According to ML-r2SCAN and r2SCAN+rVV10, Al3Zn2CuF12 (Ama2) has a clamped-ion dielectric permittivity ε(∞) of 2.2.

At the ML-HSE06 hybrid DFT level, orthorhombic HgBeS<sub>2</sub> (Pna2<sub>1</sub>) shows a clamped-ion dielectric permittivity ε(∞) of 6.1.

According to ML-HSE06 hybrid DFT, monoclinic YIn<sub>3</sub>O<sub>6</sub> (P2<sub>1</sub>/c) has a clamped-ion dielectric permittivity ε(∞) of 4.1.

According to ML-r2SCAN meta-GGA, monoclinic Cd<sub>2</sub>Ga<sub>2</sub>Te<sub>5</sub> (C2) has an optical dielectric constant calculated with r2SCAN of 8.

According to ML-HSE06 hybrid DFT, orthorhombic potassium metasilicate (Pnma) has a clamped-ion dielectric permittivity ε(∞) of 2.4.

According to ML-r2SCAN meta-GGA, hexagonal In<sub>8</sub>W<sub>7</sub>Se<sub>14</sub>S<sub>8</sub> (P-6) has a clamped-ion dielectric permittivity ε(∞) of 9.

At the ML-r2SCAN meta-GGA level, LiCuZn4Al2O8 (Pm) shows a clamped-ion dielectric permittivity ε(∞) of 3.9.

At the ML-r2SCAN meta-GGA level, trigonal Sr<sub>4</sub>BeSb<sub>2</sub>Te<sub>2</sub> (P-3) shows an optical dielectric constant calculated with r2SCAN of 7.0.

At the ML-HSE06 hybrid DFT level, orthorhombic Ta<sub>3</sub>PO<sub>10</sub> (Cmc2<sub>1</sub>) shows a clamped-ion dielectric permittivity ε(∞) of 3.9.

At the ML-HSE06 hybrid DFT level, Ba2MgGa4Sn2O13 (C2/m) shows a clamped-ion dielectric permittivity ε(∞) of 3.3.

According to ML-r2SCAN meta-GGA, LaTeF (P4/nmm) has a clamped-ion dielectric permittivity ε(∞) of 7.0.

At the ML-r2SCAN meta-GGA level, tetragonal GaHf<sub>2</sub>NbO<sub>8</sub> (I-42m) shows an optical dielectric constant calculated with r2SCAN of 5.1.

According to ML-HSE06 hybrid DFT, Mg2HfBiO6 (C2/m) has a clamped-ion dielectric permittivity ε(∞) of 4.5.

According to ML-r2SCAN and r2SCAN+rVV10, cubic Ca<sub>3</sub>PBr<sub>3</sub> (Pm-3m) has a clamped-ion dielectric permittivity ε(∞) of 4.3.

At the ML-r2SCAN meta-GGA level, KRb2Mo3O9F3 (P1) shows an optical dielectric constant calculated with r2SCAN of 2.8.

According to ML-r2SCAN+U and HSE06, orthorhombic ZnNiGeO<sub>4</sub> (Imma) has a clamped-ion dielectric permittivity ε(∞) of 3.9.

According to ML-r2SCAN+U and HSE06, orthorhombic SrMnO<sub>2</sub> (Pbam) has a clamped-ion dielectric permittivity ε(∞) of 3.9.

According to ML-HSE06 hybrid DFT, BaMgZnF6 (P-31c) has a clamped-ion dielectric permittivity ε(∞) of 2.0.

At the ML-r2SCAN meta-GGA level, orthorhombic TlAuThTe<sub>3</sub> (Cmcm) shows a clamped-ion dielectric permittivity ε(∞) of 11.

According to ML-DFT (PBEsol), hexagonal SrSi<sub>4</sub>O<sub>9</sub> (P-6c2) has a clamped-ion dielectric permittivity ε(∞) of 2.9.

According to ML-r2SCAN meta-GGA, triclinic Sr<sub>2</sub>Li<sub>3</sub>Cu<sub>3</sub>SiGe<sub>3</sub>Se<sub>12</sub> (P1) has an optical dielectric constant calculated with r2SCAN of 6.9.

According to ML-r2SCAN meta-GGA, triclinic Na<sub>6</sub>Be<sub>3</sub>Zn<sub>6</sub>Hg<sub>3</sub>P<sub>2</sub>S<sub>20</sub> (P1) has a clamped-ion dielectric permittivity ε(∞) of 5.0.

According to ML-r2SCAN meta-GGA, orthorhombic BiAsO<sub>3</sub> (P2<sub>1</sub>2<sub>1</sub>2) has a clamped-ion dielectric permittivity ε(∞) of 4.7.

According to ML-HSE06 hybrid DFT, hexagonal Pr<sub>3</sub>TaO<sub>4</sub>Cl<sub>6</sub> (P6<sub>3</sub>/m) has a clamped-ion dielectric permittivity ε(∞) of 3.8.